Surrogate-model predictions

According to ML-predicted r2SCAN+rVV10, P4/nmm PaAs2(001) on Fd-3m SrPd2(110) has an interfacial work of separation of 2.1 J/m2.
At the ML-predicted r2SCAN+rVV10 level, Pb(111) on a KMgF<sub>3</sub>(110) (cubic perovskite type) substrate (remark: this method failed a lab check: a work of adhesion's change between two substrates) shows an interfacial work of separation of 0.3 J/m2.
At the ML-predicted r2SCAN+rVV10 level, P6<sub>3</sub>/mmc Be(0001) grown on R-3c Al<sub>2</sub>O<sub>3</sub>(11-23) (remark: this method failed a lab check: work of separation) shows an interfacial work of separation of 1.5 J/m2.
At the ML-predicted r2SCAN+rVV10 level, Pm-3m VTc(110) grown on Fm-3m Fe<sub>3</sub>Al(110) shows an interfacial work of separation of 5.8 J/m2.
At the ML-predicted r2SCAN+rVV10 level, Fm-3m TaN(100) grown on P4<sub>2</sub>/mnm IrO<sub>2</sub>(100) shows an interfacial work of separation of 4.6 J/m2.
According to ML-predicted r2SCAN+rVV10, I4/mcm TiSb2(110) on P6/mmm VB2(10-11) has an interfacial work of separation of 2.1 J/m2.
At the ML-predicted r2SCAN+rVV10 level, I-4 Cu<sub>2</sub>ZnSnS<sub>4</sub>(100) grown on Cc Cu<sub>2</sub>GeS<sub>3</sub>(010) shows an interfacial work of separation of 0.6 J/m2.
At the ML-predicted r2SCAN+rVV10 level, P-6m2 WC(10-10) grown on Pmn2<sub>1</sub> Te<sub>2</sub>SO<sub>7</sub>(010) (remark: this method failed a lab check: work of separation) shows an interfacial work of separation of 0.4 J/m2.
According to ML-predicted r2SCAN+rVV10, Zr(0001) on a Si-terminated W<sub>5</sub>Si<sub>3</sub>(110) (W5Si3 type) substrate (remark: this method has passed no lab check, and failed one on pairs that react) has an interfacial work of separation of 3.7 J/m2.
At the ML-predicted r2SCAN+rVV10 level, P6<sub>3</sub>/mmc Cr<sub>2</sub>AlC(10-10) grown on P4mm PbTiO<sub>3</sub>(210) (remark: this method failed a lab check: work of separation) shows an interfacial work of separation of 1.5 J/m2.
According to ML-predicted r2SCAN+rVV10, I4/mmm MoSi<sub>2</sub>(110) grown on Fm-3m ScSe(100) has an interfacial work of separation of 1.9 J/m2.
According to ML-predicted r2SCAN+rVV10, P6<sub>3</sub>/mmc Mo<sub>2</sub>GaC(0001) grown on F-43m ZnS(100) (remark: this method failed a lab check: work of separation) has an interfacial work of separation of 2.8 J/m2.
At the ML-predicted r2SCAN+rVV10 level, Imma BaAg2(011) on I41/amd WB(001) shows an interfacial work of separation of 1.8 J/m2.
At the ML-predicted r2SCAN+rVV10 level, Fm-3m TaN(100) grown on Pm-3m FeRh(100) shows an interfacial work of separation of 3.5 J/m2.
According to ML-predicted r2SCAN+rVV10, Cmce P(010) grown on P-3m1 CaMg<sub>2</sub>As<sub>2</sub>(0001) has an interfacial work of separation of 0.6 J/m2.
According to ML-predicted r2SCAN+rVV10, I4/mmm KrF<sub>2</sub>(101) grown on P2<sub>1</sub>/m ZrS<sub>3</sub>(001) has an interfacial work of separation of 0.2 J/m2.
At the ML-predicted r2SCAN+rVV10 level, Fm-3m Al(111) grown on I4<sub>1</sub>/a BaMoO<sub>4</sub>(001) (remark: this method failed a lab check: work of separation) shows an interfacial work of separation of 0.6 J/m2.
According to ML-predicted r2SCAN+rVV10, P-42<sub>1</sub>c Pd<sub>4</sub>Se(100) grown on Pnma LaScO<sub>3</sub>(100) (remark: this method failed a lab check: work of separation) has an interfacial work of separation of 1.4 J/m2.
At the ML-predicted r2SCAN+rVV10 level, P6/mmm YbSi<sub>2</sub>(10-11) grown on R-3m CuAlO<sub>2</sub>(11-20) (remark: this method failed a lab check: work of separation) shows an interfacial work of separation of 1.1 J/m2.
At the ML-predicted r2SCAN+rVV10 level, R-3m BaGeF6(10-10) on Cmcm InBr(010) shows an interfacial work of separation of 0.2 J/m2.
At the ML-predicted r2SCAN+rVV10 level, I4/mcm V5Si3(110) on Fm-3m PbTe(110) (remark: this method failed a lab check: work of separation) shows an interfacial work of separation of 2.2 J/m2.
According to ML-predicted r2SCAN+rVV10, I41/amd YPO4(110) on P4/nmm BaHfN2(001) has an interfacial work of separation of 0.5 J/m2.
At the ML-predicted r2SCAN+rVV10 level, Pm-3m TmIn<sub>3</sub>(110) grown on F-43m InSb(110) (remark: this method failed a lab check: work of separation) shows an interfacial work of separation of 1.4 J/m2.
According to ML-predicted r2SCAN+rVV10, P4<sub>2</sub>/mnm IrO<sub>2</sub>(110) grown on R-3m Bi<sub>2</sub>Te<sub>2</sub>S(0001) (remark: this method failed a lab check: work of separation) has an interfacial work of separation of 0.6 J/m2.